Surrogate-model predictions

{"formula": "Mo₃Si(100)/WSe₂(0001) stack", "xc": "estimated r²SCAN+rVV10", "remark": "this method failed a lab check: work of separation", "separation work [J m⁻²]": 0.95}
{"formula": "Ta(110)/Y₂Si₂O₇(110) stack", "xc": "estimated r²SCAN+rVV10", "remark": "this method failed a lab check: work of separation", "separation work [J m⁻²]": 1.58}
{"formula": "TiAl(001)/ScPO₄(110) stack", "xc": "estimated r²SCAN+rVV10", "remark": "this method failed a lab check: work of separation", "separation work [J m⁻²]": 1.75}
{"formula": "TiB₂(101̄1)/ZnGa₂O₄(110) stack", "xc": "estimated r²SCAN+rVV10", "remark": "this method failed a lab check: work of separation", "separation work [J m⁻²]": 1.89}
{"formula": "LaS(100)/Mo₂N(001) stack", "xc": "estimated r²SCAN+rVV10", "separation work [J m⁻²]": 1.92}
{"formula": "film of Os(0001) on corundum-structured In₂O₃(011̄2)", "xc": "estimated r²SCAN+rVV10", "remark": "this method failed a lab check: a work of adhesion's change between two substrates", "ideal work of separation (W_sep) [J m⁻²]": 2.05}
{"formula": "cubic GaN(110)/LuN(100) stack", "xc": "estimated r²SCAN+rVV10", "separation work [J m⁻²]": 1.18}
{"formula": "HfTe₂(0001)/Cu₂HgSiSe₄(010) stack", "xc": "estimated r²SCAN+rVV10", "remark": "this method failed a lab check: work of separation", "separation work [J m⁻²]": 0.3}
{"formula": "P63/m Nb3Se4(10-10) on Pa-3 PtP2(110)", "xc": "estimated r²SCAN+rVV10", "remark": "this method failed a lab check: work of separation", "separation work [J m⁻²]": 1.46}
{"formula": "Pb(111)/Pd₁₃Te₃(100) stack", "xc": "estimated r²SCAN+rVV10", "separation work [J m⁻²]": 2.31}
{"formula": "Pm-3m HfIr3(111) on P4/nmm LaCuOS(001)", "xc": "estimated r²SCAN+rVV10", "remark": "this method failed a lab check: work of separation", "separation work [J m⁻²]": 2.29}
{"formula": "TaP(001)/body-centered cubic W(111) stack", "xc": "estimated r²SCAN+rVV10", "separation work [J m⁻²]": 5.12}
{"formula": "Pbcn Rh2S3(010) on F-43m InAs(110)", "xc": "estimated r²SCAN+rVV10", "separation work [J m⁻²]": 1.24}
{"formula": "cubic PbTiO₃(110)/KYS₂(101̄4) stack", "xc": "estimated r²SCAN+rVV10", "separation work [J m⁻²]": 1.06}
{"formula": "Pa-3 PdSb2(110) on Fd-3m Si(111)", "xc": "estimated r²SCAN+rVV10", "remark": "this method failed a lab check: work of separation", "separation work [J m⁻²]": 2.11}
{"formula": "body-centered cubic W(100)/Cu₃TaSe₄(100) stack", "xc": "estimated r²SCAN+rVV10", "remark": "this method failed a lab check: work of separation", "separation work [J m⁻²]": 2.22}